# Learned estimates of DFT results for possibly hypothetical materials

* Ca3Ni7Ge4 [Imm2]: ML-DFT (r2SCAN) r.m.s. Fermi speed 2.95 ×10⁵ m/s
* tetragonal intermetallic Sc4PtAl3 [P4/mmm, tetragonal]: ML-DFT (r2SCAN) r.m.s. Fermi speed 4.36 ×10⁵ m/s
* tetragonal intermetallic ScHf5 [P4/mmm, tetragonal]: ML-DFT (r2SCAN) r.m.s. Fermi speed 3.09 ×10⁵ m/s
* orthorhombic intermetallic MoNi2Rh [Pnma, orthorhombic]: ML-DFT (r2SCAN) r.m.s. Fermi speed 2.51 ×10⁵ m/s
* tetragonal intermetallic Sc2ZrGa9 [P4/mmm, tetragonal]: ML-DFT (r2SCAN) r.m.s. Fermi speed 8.5 ×10⁵ m/s
* trigonal ordered MgIn2.625Ga0.375 [P3m1, trigonal]: ML-DFT (r2SCAN) r.m.s. Fermi speed 8.1 ×10⁵ m/s
* orthorhombic C2Ir4GaAl3 [Fmm2, orthorhombic]: ML-DFT (r2SCAN) r.m.s. Fermi speed 4.78 ×10⁵ m/s
* Ti5Sn2 [Cmcm]: ML-DFT (r2SCAN) r.m.s. Fermi speed 1.84 ×10⁵ m/s